Rh₈Ir₂₈Ni₂Co₃Fe₁₅ (C2/m) | ML-r²SCAN | plasma energy ħω_p: 3.00 eV
Ni₁₆Fe₆ScGe₂B₄ (C2/m) | ML-r²SCAN | plasma energy ħω_p: 2.47 eV
Ti₈P₃CSn₃ (P1) | ML-r²SCAN | plasma energy ħω_p: 2.15 eV
In₄Co (Im3̄m) | ML-r²SCAN | plasma energy ħω_p: 4.13 eV
CdPtCa (Pnma) | ML-r²SCAN | plasma energy ħω_p: 4.49 eV
Mg8SnBi2 (C2/m) | ML-r²SCAN | plasma energy ħω_p: 4.57 eV
Y18Si7Te12Se3 (P321) | ML-r2SCAN+rVV10 | plasma energy ħω_p: 1.62 eV
Nb₂VC₂ (Cmcm) | ML-r²SCAN | plasma energy ħω_p: 4.13 eV
CoIr₆Sr₁₂ (Im3̄) | ML-r²SCAN | plasma energy ħω_p: 1.65 eV
CaMgIn2Pd2 (Pnma) | ML-r²SCAN | plasma energy ħω_p: 4.64 eV
Ce8HfCr7B8 (R3m) | ML-r²SCAN | plasma energy ħω_p: 1.36 eV
RuNiSrB₂ (I4̄m2) | ML-r²SCAN | plasma energy ħω_p: 2.06 eV
Ce4O4Se3 (Amm2) | ML-r²SCAN | plasma energy ħω_p: 0.47 eV
Ti3Ta4W3B8C4N2 (P-6m2) | ML-r²SCAN | plasma energy ħω_p: 2.56 eV
Zn₉Nb₂Hf (I4₁/amd) | ML-r²SCAN | plasma energy ħω_p: 2.78 eV
Ag₁₄GaZn₈Hf₂₁ (Pmc2₁) | ML-r²SCAN | plasma energy ħω_p: 2.25 eV
Zn₄TiNiLa₂ (Amm2) | ML-r²SCAN | plasma energy ħω_p: 2.60 eV
Hf2ZrPtAu2Al3 (Amm2) | ML-r²SCAN | plasma energy ħω_p: 2.69 eV
LaMg2BiSi (Cm) | ML-r²SCAN | plasma energy ħω_p: 1.68 eV
Mg2AlB6 (Pbam) | ML-r²SCAN | plasma energy ħω_p: 4.83 eV
Cu₁₃In₁₀Mg₃La₈ (P4/mmm) | ML-r²SCAN | plasma energy ħω_p: 3.20 eV
RuPd₂Zr₇C₄ (Cmcm) | ML-r²SCAN | plasma energy ħω_p: 2.80 eV
RuCu₂Ta₂O₇ (Cm) | ML-r²SCAN | plasma energy ħω_p: 1.28 eV
Ir₅CrTiSc (Pbam) | ML-r²SCAN | plasma energy ħω_p: 3.12 eV
Ba₂SiBiP (P2₁/m) | ML-r2SCAN+rVV10 | plasma energy ħω_p: 1.09 eV
ZnMgLi₃ (Cmcm) | ML-r²SCAN | plasma energy ħω_p: 6.54 eV
AgZnGd (P6₃/mmc) | ML-r²SCAN | plasma energy ħω_p: 4.57 eV
NiMg₄Ge (P4/nbm) | ML-r²SCAN | plasma energy ħω_p: 4.46 eV
AgSr₂Ge₂ (C2/m) | ML-r²SCAN | plasma energy ħω_p: 2.61 eV
Mg₁₇HfLa (R3m) | ML-r²SCAN | plasma energy ħω_p: 2.82 eV
Co₈YRb₂Sb₆ (Cm) | ML-r²SCAN | plasma energy ħω_p: 1.67 eV
Sn₂Al₃CuSc₃ (P6̄2m) | ML-r²SCAN | plasma energy ħω_p: 3.55 eV